Surrogate-model predictions

Formula	Case	Theory	Result
beta-Si3N4	substitutional Fe on the Si site and substitutional O on the N site side by side	ML-HSE06	binding energy (positive if they attract) (Fe_Si(-2) + O_N(-1) → Fe_Si–O_N(-3)) 0.07 eV
silicon	Pd on Si's site next to interstitial Si	ML-estimated HSE06	binding energy (positive if they attract) (Fermi level at the conduction band's bottom) 2.32 eV